# Neural-network predictions for real and hypothetical materials (not simulated directly)

Calculations on TlSn$_{2}$F$_{5}$ (P3, trigonal) with ML-r²SCAN yield a formation energy of -2.30 eV per atom.

Calculations on YScIn2FeTe6S2 (P-1) with ML-r²SCAN yield a formation energy of -0.89 eV per atom.

With ML-r²SCAN, we obtain for La$_{2}$DyLuCu$_{4}$O$_{9}$ (P$\bar{1}$, triclinic) a formation energy of -2.48 eV per atom.

With ML-r²SCAN, we obtain for Ti$_{2}$PtAl$_{3}$ (P$\bar{1}$, triclinic) a formation energy of -0.69 eV per atom.

With ML-r²SCAN, we obtain for Sr3Zn8Sb3Pd21Pt6 (Pmm2) a formation energy of -0.53 eV per atom.

With ML-r²SCAN+rVV10, we obtain for TlMnF$_{3}$ (R3m, rhombohedral) a formation energy of -2.56 eV per atom.

Calculations on Zn$_{7}$Ag$_{7}$Hg$_{2}$Te$_{2}$Se$_{14}$ (P2$_{1}$/m, monoclinic) with ML-r²SCAN yield a formation energy of -0.38 eV per atom.

With ML-r²SCAN, we obtain for Cs$_{2}$Li$_{3}$Ti$_{5}$S$_{5}$Cl$_{15}$ (P2/m, monoclinic) a formation energy of -1.91 eV per atom.

Calculations on Cs2LiPO4 (Pnma) with ML-r²SCAN yield a formation energy of -2.46 eV per atom.

With ML-r²SCAN, we obtain for Y$_{2}$Sc$_{6}$Ga$_{5}$Ni$_{5}$Ir$_{6}$ (P3m1, trigonal) a formation energy of -0.79 eV per atom.

With ML-r²SCAN, we obtain for CuAl3Bi2Se2 (P-4m2) a formation energy of -0.32 eV per atom.

With ML-r²SCAN+rVV10, we obtain for ZnF$_{2}$ (Pca2$_{1}$, orthorhombic) a formation energy of -2.61 eV per atom.

With ML-r²SCAN, we obtain for C$_{10}$H$_{10}$CuN$_{6}$O$_{6}$ (P$\bar{1}$, triclinic) a formation energy of -0.24 eV per atom.

Calculations on Cs$_{2}$H$_{2}$Te (C2/c, monoclinic) with ML-r²SCAN+rVV10 yield a formation energy of -0.80 eV per atom.

Calculations on MnRh2 (I41/amd) with ML-r²SCAN yield a formation energy of -0.27 eV per atom.

With ML-r²SCAN, we obtain for La$_{2}$Rh$_{5}$B$_{2}$Sb (Ima2, orthorhombic) a formation energy of -0.77 eV per atom.

With ML-vdW-DF3-opt2, we obtain for BaSr7Ru4I4O24 (Cm) a formation energy of -1.78 eV per atom.

Calculations on LaGa2Al2 (I4/mmm) with ML-r²SCAN yield a formation energy of -0.53 eV per atom.

Calculations on Ba$_{3}$Th$_{2}$ZnO$_{8}$ (Pnma, orthorhombic) with ML-r²SCANh yield a formation energy of -3.25 eV per atom.

Calculations on La6Sn2N (Fm-3m) with ML-r²SCAN yield a formation energy of -0.85 eV per atom.

With ML-r²SCAN, we obtain for Sr$_{3}$Cu$_{4}$Al$_{2}$ (C2/m, monoclinic) a formation energy of -0.15 eV per atom.

Calculations on LaGeInSe5 (P-1) with ML-r²SCAN+rVV10 yield a formation energy of -1.02 eV per atom.

Calculations on V2W3Cr (Cmmm) with ML-r²SCAN yield a formation energy of 0.01 eV per atom.

Calculations on InGa3Se4 (P63mc) with ML-r²SCAN+rVV10 yield a formation energy of -0.65 eV per atom.